| Compound | Symmetry | Case | Functional | Remark | Result |
|---|---|---|---|---|---|
| GdIrIn | P-62m | (11-21) surface | ML-RPBE | - | adsorption energy of Cl by RPBE -1.82 eV |
| Mg₂Cr₂S₅ (magnesium chromium sulfide) | Cmc2₁ | - | ML-r2SCAN+rVV10 | - | formation energy -1.27 eV/atom |
| largely disordered Pb3Al on amorphous Al2O3 with 7 O/nm² between them | - | - | ML-DFT-r2SCAN | a learned potential made the glass; this method failed a lab check | effective work function 4.80 eV |
| CuAl–ZnO(101̄0) interface | - | - | ML-r2SCAN with HSE06 band edges | this method failed a lab check | electron barrier -0.35 eV |
| CrB on InGaP2(001) | - | - | ML-DFT-r2SCAN | - | interface energy 1.77 J/m² |
| Ni₁₄ZrGa intermetallic | Amm2 | - | ML-DFT-r2SCAN | - | formation energy -0.12 eV/atom |
| Bi4GeO8 | C2/m | - | ML-DFT-r2SCAN | - | mean linear thermal expansion at 300 K 9.5 ppm/K |
| Rh5Al3 | Pbam | (130) surface | ML-DFT-r2SCAN | - | adsorption energy of CH3 by r2SCAN 0.37 eV |
| I41/amd Mo2N(101) on P42/mnm IrO2(101) | - | - | ML-r2SCAN+rVV10 | this method failed a lab check | work of separation 5.07 J/m² |
| Cs₂K₃Rb₄BiSb₄ | Pmm2 | - | ML-r2SCAN+rVV10 | - | electron effective mass 0.53 m_e |
| bcc chromium | - | dilute La solute | ML-DFT-r2SCAN | - | heat of solution from its element 4.81 eV |
| CdCuInSe3 | P21/m | - | ML-DFT-r2SCAN | - | shear modulus 19.9 GPa |